ML estimates for known or invented materials (not calculations):

ML-r²SCAN gives Sc13Nb3Ni2Pd3 (P2/m) an imaginary part of the dielectric constant due to interband transitions at 0.75 eV of 51.1.
ML-HSE gives orthorhombic BiMoO$_4$ (No. 33) a net magnetization of 0.112 μ_B/atom.
ML-r²SCAN gives monoclinic Hf$_6$C$_3$ON$_2$ (No. 12) an imaginary part of the dielectric constant due to interband transitions at 3 eV of 3.53.
ML-r²SCAN predicts that monoclinic Cd$_2$In$_3$Sn$_3$O$_{12}$ (No. 10) has a reflectance at a wavelength of 633 nm of 8.7 %.
ML-r²SCAN+U gives monoclinic GaAs$_3$O$_9$ (No. 9) a phonon band centre of 424 cm⁻¹.
ML-HSE06 + spin-orbit coupling predicts that In0.5Al0.5As/In0.6875Ga0.3125As on InP(001) has a predicted band gap of In$_{0.6875}$Ga$_{0.3125}$As of 0.480 eV.
ML-r²SCAN+rVV10 gives filled skutterudite ThFe$_4$P$_{12}$ a maximum phonon gap width Δω$_{max}$ of 8 cm⁻¹.
ML-r²SCAN gives a (11-20) slab of rhombohedral Ba$_3$CaIrO$_6$ (No. 167) a predicted surface band gap of 0.24 eV.
ML-r²SCAN+rVV10 gives tetragonal NaSmBeSe$_3$ (No. 119) (absolute temperature 300 K) a lattice thermal diffusivity α$_L$ of 1.02 mm²/s.
ML-r²SCAN shifted to the HSE06 gap + spin-orbit coupling gives tetragonal K$_3$TlCl$_4$ (No. 139) a long-wavelength index of refraction of 1.71.
ML-r²SCAN gives rhombohedral La$_2$Pd$_3$Mg$_9$ (No. 166) an imaginary part of the dielectric constant due to interband transitions at 1 eV of 39.5.
ML-r²SCAN predicts that rhombohedral K$_4$CdN$_2$ (No. 166) has an atomisation energy per atom of 2.12 eV per atom.